# Surrogate-model predictions (not calculations)

ML-DFT (r2SCAN) run on Nb dissolved in Mo at 600 K finished: grain boundary segregation free energy = -0.13 eV
ML-DFT (r2SCAN) run on La dissolved in Pt at 600 K finished: grain boundary segregation free energy = -1.40 eV
ML-DFT (r2SCAN) run on Bi in Ru at 700 K finished: grain boundary segregation free energy = -1.04 eV
ML-DFT (r2SCAN) run on Cr dissolved in Au at 450 K finished: grain boundary segregation free energy = -0.09 eV
ML-DFT (r2SCAN) run on Zr-doped hcp-Co at 500 K finished: grain boundary segregation free energy = -0.91 eV
ML-DFT (r2SCAN) run on P dissolved in Rh at 400 K finished: grain boundary segregation free energy = -1.52 eV
ML-DFT (r2SCAN) run on In in Rh at 500 K finished: grain boundary segregation free energy = -0.54 eV
ML-DFT (r2SCAN) run on Cr in Ni at 700 K finished: grain boundary segregation free energy = -0.18 eV
ML-DFT (r2SCAN) run on Ru dissolved in Al at 850 K finished: grain boundary segregation free energy = -0.47 eV
ML-DFT (r2SCAN) run on Te dissolved in Al at 650 K finished: grain boundary segregation free energy = -1.08 eV
ML-DFT (r2SCAN) run on I in Co at 700 K finished: grain boundary segregation free energy = -1.26 eV
ML-DFT (r2SCAN) run on Li-doped hcp-Co at 750 K finished: grain boundary segregation free energy = -0.19 eV
ML-DFT (r2SCAN) run on In dissolved in Pd at 600 K finished: grain boundary segregation free energy = -0.10 eV
ML-DFT (r2SCAN) run on Al in Ta at 900 K finished: grain boundary segregation free energy = -0.62 eV
ML-DFT (r2SCAN) run on Ni in Ti at 400 K finished: grain boundary segregation free energy = -0.63 eV
ML-DFT (r2SCAN) run on N dissolved in Au at 850 K finished: grain boundary segregation free energy = -0.29 eV
ML-DFT (r2SCAN) run on Ca dissolved in Co at 500 K finished: grain boundary segregation free energy = -1.50 eV
ML-DFT (r2SCAN) run on Ti in Co at 500 K finished: grain boundary segregation free energy = -0.37 eV
ML-DFT (r2SCAN) run on Bi dissolved in Ag at 800 K finished: grain boundary segregation free energy = -0.31 eV
ML-DFT (r2SCAN) run on Cl in hcp Co at 850 K finished: grain boundary segregation free energy = -1.09 eV
ML-DFT (r2SCAN) run on Ga in Cu at 800 K finished: grain boundary segregation free energy = -0.22 eV
ML-DFT (r2SCAN) run on Zr dissolved in Co at 400 K finished: grain boundary segregation free energy = -1.00 eV
ML-DFT (r2SCAN) run on In dissolved in Pt at 900 K finished: grain boundary segregation free energy = -0.15 eV
ML-DFT (r2SCAN) run on O in W at 800 K finished: grain boundary segregation free energy = -3.13 eV